{"compound": "K6CaY2Te7", "space_group": "I41/amd", "system": "at 300 K", "method": "ML-r²SCAN+rVV10", "isotopically pure lattice thermal conductivity [W/(m K)]": 1.2}
{"compound": "KY2CuS4", "space_group": "Cmcm", "method": "ML-r²SCAN+rVV10", "mean lattice thermal conductivity with one isotope of each element at 300 K by the Boltzmann equation in r2SCAN [W/(m K)]": 3}
{"compound": "GdSeF", "space_group": "Pmmn", "system": "evaluated at temperature T = 300 K", "method": "ML-r²SCAN+rVV10", "isotopically pure lattice thermal conductivity [W/(m K)]": 5}
{"compound": "TaInFeCuO7", "space_group": "P4/mmm", "system": "evaluated at temperature T = 300 K", "method": "ML-r2SCAN", "isotopically pure lattice thermal conductivity [W/(m K)]": 5}
{"compound": "Ba8AuSb5", "space_group": "I-4", "system": "temperature: 300", "method": "ML-r²SCAN+rVV10", "mean lattice thermal conductivity with one isotope of each element at 300 K by the Boltzmann equation in r2SCAN [W/(m K)]": 0.9}
{"compound": "Rb3Na3As2Se8", "space_group": "P-1", "method": "ML-r2SCAN", "mean lattice thermal conductivity with one isotope of each element at 300 K by the Boltzmann equation in r2SCAN [W/(m K)]": 0.32}
{"compound": "Mn2FeAlO6", "space_group": "P-1", "system": "at 300 K", "method": "ML-r²SCAN+U", "isotopically pure lattice thermal conductivity [W/(m K)]": 11}
{"compound": "Ag3PaO4", "space_group": "C2/m", "system": "evaluated at temperature T = 300 K", "method": "ML-r2SCAN", "isotopically pure lattice thermal conductivity [W/(m K)]": 1.8}
{"compound": "AcScO3", "space_group": "Pnma", "system": "evaluated at temperature T = 300 K", "method": "ML-r2SCAN", "isotopically pure lattice thermal conductivity [W/(m K)]": 5}
{"compound": "TlLuS2", "space_group": "R-3m", "system": "evaluated at temperature T = 300 K", "method": "ML-r2SCAN", "isotopically pure lattice thermal conductivity [W/(m K)]": 1.9}
{"compound": "C4N4S3", "space_group": "P21/m", "method": "ML-r2SCAN", "mean lattice thermal conductivity with one isotope of each element at 300 K by the Boltzmann equation in r2SCAN [W/(m K)]": 1.5}
{"compound": "Mn2FeMoO6", "space_group": "P1", "system": "evaluated at temperature T = 300 K", "method": "ML-r²SCAN+U", "isotopically pure lattice thermal conductivity [W/(m K)]": 4}